Machine-learning estimates for real and hypothetical materials (not calculations).

Formula & Symmetry & Method & Result \\
\hline
Al₂ZnRh₂Li₂Si(112) surface & No. 115 & ML-r2SCAN & E_surf 1.24 J/m² \\
BAsO4 & P222 & ML-r2SCAN+rVV10 & estimated bandgap 5.09 eV \\